Surrogate-model predictions

Task: estimate the surrogate r²SCAN+rVV10 result for orthorhombic Ag3Sn (001) covered by hexagonal VB2 (10-12).
Answer: interfacial work of separation 2.44 J m⁻²

Task: estimate the surrogate r²SCAN+rVV10 result for Fd-3m C(110) on R-3c AlF3(11-20).
Answer: interfacial work of separation 0.32 J m⁻²

Q: What does surrogate r²SCAN+rVV10 give for monoclinic ZrTe3 (001) covered by cubic MgAg (110)?
A: The interfacial work of separation is 0.96 J m⁻².

Q: What does surrogate r²SCAN+rVV10 give for tetragonal CdSnAs2 (110) covered by C15 ZrW2 (110) (remark: this method failed a lab check: work of separation)?
A: The interfacial work of separation is 3.05 J m⁻².

Q: What does surrogate r²SCAN+rVV10 give for hexagonal Ta2AlC (0001) covered by rutile IrO2 (100)?
A: The interfacial work of separation is 5.62 J m⁻².

Task: estimate the surrogate r²SCAN+rVV10 result for the Be (0001)/rock salt-type HfN (110) interface (remark: this method has passed no lab check, and failed one on pairs that react).
Answer: interfacial work of separation 2.89 J m⁻²

Q: What does surrogate r²SCAN+rVV10 give for cubic ZrRh3 (100) covered by MAX-phase Zr2InN (0001)?
A: The interfacial work of separation is 5.69 J m⁻².

Q: What does surrogate r²SCAN+rVV10 give for cubic ScPt3 (110) covered by β-Mo2N (001)?
A: The interfacial work of separation is 3.72 J m⁻².

Task: estimate the surrogate r²SCAN+rVV10 result for trigonal Ti3O (10-10) covered by tetragonal CoPt (001).
Answer: interfacial work of separation 4.63 J m⁻²

Q: What does surrogate r²SCAN+rVV10 give for tetragonal RbAlF4 (001) covered by hexagonal Ta3AlC2 (0001) (remark: this method failed a lab check: work of separation)?
A: The interfacial work of separation is 0.4 J m⁻².

Q: What does surrogate r²SCAN+rVV10 give for tetragonal Ta2Ni (211) covered by fcc Au (111)?
A: The interfacial work of separation is 4.16 J m⁻².

Q: What does surrogate r²SCAN+rVV10 give for the Ni (111)/rock salt-type KBr (110) interface (remark: this method failed a lab check: a work of adhesion's change between two substrates)?
A: The interfacial work of separation is 0.52 J m⁻².

Q: What does surrogate r²SCAN+rVV10 give for the Be (0001)/calcite-type CaCO3 (10−14) interface (remark: this method failed a lab check: a work of adhesion's change between two substrates)?
A: The interfacial work of separation is 0.68 J m⁻².

Task: estimate the surrogate r²SCAN+rVV10 result for Pm-3n Nb3Ge(111) on P63mc Ru7B3(0001).
Answer: interfacial work of separation 5.77 J m⁻²

Q: What does surrogate r²SCAN+rVV10 give for P42/mnm TaO2(100) on P-3m1 MgBe2N2(0001) (remark: this method failed a lab check: work of separation)?
A: The interfacial work of separation is 0.91 J m⁻².

Q: What does surrogate r²SCAN+rVV10 give for R-3m Bi2GeTe4(0001) on R-3m RbLaSe2(0001)?
A: The interfacial work of separation is 0.24 J m⁻².

Task: estimate the surrogate r²SCAN+rVV10 result for Cu3Au(111) on Li3PO4(110) (lithiophosphate structure) (remark: this method failed a lab check: a work of adhesion's change between two substrates).
Answer: interfacial work of separation 0.57 J m⁻²

Q: What does surrogate r²SCAN+rVV10 give for Fm-3m TaN(100) on Fm-3m ThGe(100)?
A: The interfacial work of separation is 2.16 J m⁻².

Task: estimate the surrogate r²SCAN+rVV10 result for hexagonal Zr (0001) covered by cubic LaRu2 (111).
Answer: interfacial work of separation 2.84 J m⁻²

Task: estimate the surrogate r²SCAN+rVV10 result for bcc W (110) covered by tetragonal TiAlN2 (110) [rock salt (100)].
Answer: interfacial work of separation 2.56 J m⁻²

Task: estimate the surrogate r²SCAN+rVV10 result for tetragonal AgLaOS (102) covered by cubic LaRh2 (100) (remark: this method failed a lab check: work of separation).
Answer: interfacial work of separation 1.67 J m⁻²

Q: What does surrogate r²SCAN+rVV10 give for Pna21 LiB3O5(100) on F-43m CdTe(110)?
A: The interfacial work of separation is 0.4 J m⁻².

Q: What does surrogate r²SCAN+rVV10 give for rock-salt HoAs (100) covered by monoclinic Ni5Ge3 (100)?
A: The interfacial work of separation is 2 J m⁻².

Task: estimate the surrogate r²SCAN+rVV10 result for cubic TmMg (100) covered by α-V2C (110).
Answer: interfacial work of separation 3.54 J m⁻²